Properties predicted by machine learning for known or invented materials (not simulated directly).

- Ca2YNbO6 (C2/m), (010) surface: ML-r2SCAN surface energy 1.17 J/m²
- CsTaB2O6 (Pmn21), Be on B's site: ML-DD-RSH-CAM (remark: further charges may be stable) transition level above valence band (0/-1) 2.46 eV
- a-Ti-Si (29 at.% Si, balance Ti): ML-r²SCAN+rVV10 (remark: a learned potential made the glass) density 4.31 g/cm³
- CaY<sub>2</sub>O<sub>4</sub> (#62), (121) face: ML-r2SCAN surface energy 1.13 J/m²
- CaCoF<sub>5</sub> (#15): ML-HSE06 electronic permittivity 2.26
- K<sub>2</sub>O(111) [Fm-3m] on top of Nb<sub>3</sub>Si<sub>2</sub>(110) [P4/mbm]: ML-r²SCAN+rVV10 (remark: this method failed a lab check) work of separation 1.10 J/m²
- YSi<sub>2</sub>(11-20) [P6/mmm]/Ga<sub>2</sub>O<sub>3</sub>(01-12) [R-3c] Schottky contact: ML-r²SCAN+rVV10 with HSE06 band edges (remark: this method failed a lab check) electron barrier 0.65 eV
- crystalline Sc<sub>3</sub>Zr gate on a-HfO<sub>2</sub>: ML-r2SCAN (remark: a learned potential made the glass; this method failed a lab check) effective work function 3.43 eV
- InZr3F15 (R-3c), Cd on In's site, in the growth that favours it most: ML-r²SCAN with HSE06 band edges (remark: further charges may be stable) formation energy with Fermi level in mid gap -0.57 eV
- fcc copper, isolated Sn impurity: ML-r2SCAN heat of solution from its element 0.53 eV
- amorphous Hf40W34Si26 oxide: ML-r²SCAN+rVV10 (remark: a learned potential made the glass) formation energy -2.91 eV/atom
- La0.5Bi0.5YO3/Sr0.5Pb0.5HfO3 on LaScO3(001): an ML model of a dielectric-dependent hybrid + SOC (remark: this method failed a lab check) hole barrier from the first layer into the second 0.16 eV
- AcBiThO<sub>6</sub> (#44): ML-r2SCAN estimated band gap 1.65 eV
- elemental tin (#141), isolated Si impurity: ML-r2SCAN heat of solution from its element 0.95 eV
- Mg<sub>12</sub>InRh<sub>6</sub> (#148): ML-r2SCAN plasma frequency 3.39 eV
- AlGaN<sub>2</sub>(0001) contacted by ScB<sub>12</sub>: ML-r²SCAN with HSE06 band edges (remark: this method failed a lab check) electron barrier 1.60 eV
- Ru2GaSn (Fm-3m): ML-r2SCAN shear modulus 94 GPa
- Sc<sub>2</sub>BeCr<sub>2</sub>Rh<sub>2</sub>S<sub>10</sub> (#2), (01-1) face: ML-r²SCAN+rVV10 ionization potential 5.70 eV
- C<sub>14</sub>H<sub>15</sub>ClN<sub>2</sub>O<sub>2</sub>S (#2): ML-r2SCAN mean linear thermal expansion at 300 K 22.5 ppm/K
- GaP<sub>0.3125</sub>As<sub>0.6875</sub>/In<sub>0.4375</sub>Al<sub>0.375</sub>Ga<sub>0.1875</sub>P heterojunction, coherently strained to (001)-oriented AlAs<sub>0.8125</sub>P<sub>0.1875</sub>: ML-HSE06 + SOC (remark: this method failed a lab check) hole barrier from the first layer into the second 0.59 eV
- Mn<sub>2</sub>Nb<sub>3</sub>O<sub>8</sub> (#12), (31-1) face: ML-r2SCAN ionization potential 4.22 eV
- amorphous Si55Y33Ta12 oxide: ML-r2SCAN (remark: a learned potential made the glass) estimated gap with tail states 4.24 eV
- a-Co-Ta-B (25 at.% Ta and 7 at.% B, balance Co): ML-r2SCAN (remark: a learned potential made the glass) density 11.80 g/cm³
- K<sub>3</sub>Tl<sub>4</sub>In<sub>3</sub>Co<sub>2</sub>Se<sub>2</sub>S<sub>10</sub> (#12): ML-r2SCAN hole mass 2.37 m_e